Calculated results with some random noise added

[approximate HSE06] monoclinic HfO2 (space group P21/c), S_O-Sr_Hf pair (remark: the host may rearrange around Sr_Hf(0)): binding energy with pair and constituents neutral = 3.76 eV
[approximate HSE06] HfZrO4 (space group Pc), Ta on Hf's site next to Y on Hf's site, an ordered alloy: energy gain upon Ta_Hf(+1) + Y_Hf(-1) → Ta_Hf–Y_Hf(0) = 0.02 eV
[approximate HSE06] 3C-SiC, N_C-V_C pair: charge-neutral pair binding energy = 0.37 eV
[approximate HSE06] A-La2O3, single Al atom replacing La next to a single Zr atom replacing La (remark: the host may rearrange around Al_La–Zr_La(+2)): binding energy (positive if they attract) (Fermi level at the host's own trapped hole's level) = 0.83 eV
[approximate HSE06] wurtzite GaN, single N vacancy immediately neighbouring Si at a site normally held by Ga: binding energy (positive if they attract) (Si_Ga(+1) + v_N(0) → Si_Ga–v_N(+1)) = -0.45 eV
[approximate HSE06] monoclinic ZrO2, Ge on the Zr sublattice as a nearest neighbour of Ca substituting for Zr: binding energy (positive if they attract) (Fermi level at the conduction band's bottom) = -0.73 eV
[approximate HSE06] cubic Y2O3 (space group Ia-3), Al_Y-Ge_Y pair: binding energy for all-neutral constituents = 0.2 eV
[approximate HSE06] β-Ga2O3, Be on Ga's site next to Be on Ga's site: binding energy when E_F lies at mid-gap = -0.32 eV